A machine-learned model estimated all of the following values to approximate the stated functional; they are not calculations or measurements. Some random noise has been added.

For reference, the surrogate r2SCAN+rVV10 relaxed work of separation (impurity left on the energetically preferred surface) for the Co(0001)/orthorhombic perovskite-type LaScO3(100) interface after the addition of 8.0e14 atoms/cm² of H (remark: this method failed a lab check: a work of adhesion's change between two substrates) is 0.92 J/m².
In this work, the binding energy for the 1NN complex of a single Nb interstitial with the Cu-on-B substitution in cubic BN (remark: all defects neutral) at the surrogate HSE06 level is 5.0 eV.
At the surrogate HSE06 level, the neutral-interstitial binding energy for interstitial S held at the vacancy-dopant cluster N2V in Ge (Fd-3m) is 3.60 eV.
Result for Ga on a host lattice site sitting between the YSi film and the Ge(110) surface (remark: an idealized interface), surrogate r2SCAN level, dopant segregation energy (positive if the dopant prefers the semiconductor interior to every interface site): -0.3 eV.
When the Bi_Ti substitutional defect as a nearest neighbour of Se on the O sublattice in TiO2 (I41/amd) is treated with surrogate HSE06, the binding energy (cost of moving the two defects far apart, all species neutral) is 0.49 eV.
For substitutional P on the Si site at the interface that Si(001) forms with amorphous Hf0.5Zr0.5O1.45N0.36 (remark: an idealized interface; a learned potential made the glass), the surrogate r2SCAN segregation energy per atom (most stable interface position minus a position inside the semiconductor) is about -0.8 eV.
What does surrogate HSE06 give for the pair binding energy of SnO2 (P42/mnm) containing Te at a site normally held by O and one Nb atom in an interstitial position as nearest neighbours (remark: all defects neutral)? 0.1 eV.
Note on the 1NN complex of an extra B atom between lattice sites with the Ni_i defect in CdTe: pair dissociation energy (energy needed to split the neutral pair into isolated neutral defects) with surrogate HSE06 is about 2.2 eV.
If you need the neutral-pair binding energy for Mn occupying one Al site as a nearest neighbour of the Mo interstitial in AlN, surrogate HSE06 gives 2.3 eV.
In this work, the pair dissociation energy (energy needed to split the neutral pair into isolated neutral defects) for S occupying one O site paired with the Ag interstitial at nearest-neighbour distance in α-Al2O3 at the surrogate HSE06 level is 0.3 eV.
With exchange and correlation described by surrogate HSE06, the binding energy (drop in energy from two distant neutral defects to one neutral pair) for a complex of an extra Ni atom between lattice sites and the Ru_La substitutional defect at nearest-neighbour separation in hexagonal La2O3 is 2.17 eV.
For the nearest-neighbour pair of an interstitial Mn atom and Cl occupying one C site in SiC (P63mc) (remark: all defects neutral), we find the surrogate HSE06 pair binding energy to be 1.4 eV.
With surrogate r2SCAN+rVV10, the film-substrate work of separation (including relaxation, with the impurity remaining on the surface where it is more stable) for the NiAl(110)/HfN(001) (rock salt structure) stack with an amount of N equivalent to 0.38 ML between the layers (remark: this method has passed no lab check, and failed one on pairs that react) is 3.5 J/m2.
